Task: estimate the ML-DFT-r2SCAN result for melt-quenched amorphous Co57Ge21P22 (remark: a learned potential made the glass).
Answer: mean number of nearest neighbours 10.5

Q: What does ML-r²SCAN+rVV10 give for amorphous C95Sc5 at 2.985 g/cm³ (remark: a learned potential made the glass; the potential biases the coordination)?
A: The mean number of nearest neighbours is 3.7.